ML estimates for possibly hypothetical materials (not first-principles results):

Mg2AlSi (Fm-3m) by ML-HSE06 hybrid DFT → predicted band gap 0.00 eV
Sr3La2Bi4 (C2/m) by ML-HSE06 hybrid DFT → predicted band gap 0.00 eV
AgRbTeCl6 (P312, No. 149) by ML-HSE06 hybrid DFT → predicted band gap 3.61 eV
ZrGe2O6 (P-31m, No. 162) by ML-HSE06 hybrid DFT → predicted band gap 5.41 eV
YRh4Ga (F-43m) by ML-HSE06 hybrid DFT → predicted band gap 0.00 eV
NbTi2NiN5 (P-1, No. 2) by ML-HSE06 hybrid DFT → predicted band gap 1.32 eV
C24H16Cl4Bi2FeN8 (P-1, No. 2) by ML-HSE06 hybrid DFT → predicted band gap 2.47 eV
Mg6NiGeBiO11 (P-1) by ML-HSE06 hybrid DFT → predicted band gap 1.21 eV
WPbLiF8 (I-4, No. 82) by ML-HSE06 hybrid DFT → predicted band gap 2.91 eV
SnCuS2O8 (C2/m, No. 12) by ML-HSE06 hybrid DFT → predicted band gap 3.03 eV
Pd4Ge3Al (Pm, No. 6) by ML-HSE06 hybrid DFT → predicted band gap 0.00 eV
ordered Cd0.875Hg0.125P2 (P1, No. 1) by ML-GW (G0W0@r2SCAN) → predicted band gap 1.85 eV
Al2TeSe2 (P1, No. 1) by ML-DD-r2SCANH with spin-orbit coupling → predicted band gap 3.33 eV
BaLiB3O6 (C2221, No. 20) by ML-DD-RSH-CAM → predicted band gap 9.21 eV
NpAgCaS4 (Imma, No. 74) by ML-HSE06 hybrid DFT → predicted band gap 1.13 eV
NaSiON (Pna21) by ML-HSE06 hybrid DFT → predicted band gap 5.45 eV
BaSb2BiN (P4/mmm, No. 123) by ML-HSE06 hybrid DFT → predicted band gap 0.00 eV
Ga5P3Se3 (Cc, No. 9) by ML-HSE06 hybrid DFT → predicted band gap 1.90 eV
CuInScBa2O6 (Cmc21, No. 36) by ML-HSE06 hybrid DFT → predicted band gap 3.31 eV
ZrMn12CuSi10Sn (P4/mmm, No. 123) by ML-HSE06 hybrid DFT → predicted band gap 0.00 eV
Yb3Al5S12 (Ia-3d) by ML-HSE06+D3 → predicted band gap 2.05 eV
Li5MgSbSe2 (Imm2) by ML-HSE06 hybrid DFT → predicted band gap 1.95 eV
NbTiO4 (P21/c, No. 14) by ML-HSE06 hybrid DFT → predicted band gap 1.28 eV
HgGeO3 (R-3) by ML-HSE06 hybrid DFT → predicted band gap 1.88 eV